Crystal & Symmetry & Case & Functional & Remark & Result \\
\hline
glassy gallium-germanium-selenium (13 at.% Ga, 24 at.% Ge and 63 at.% Se) & - & - & ML-r2SCAN+rVV10 & a learned potential made the glass & Young's modulus E 22.7 GPa \\
SrPtSn & P$\bar{6}$2m & - & ML-r2SCAN meta-GGA & without LO-TO splitting & highest optical phonon frequency at Γ 162 cm⁻¹ \\
Ag5Sn10Ge3Bi20Pt2 & P2/m & - & ML-r2SCAN+rVV10 & - & predicted bandgap 0.00 eV \\
Zr & P6$_3$/mmc & dilute Ti dopant & ML-r2SCAN meta-GGA & - & solution energy E$_{sol}$ (elemental solute reference) 0.26 eV \\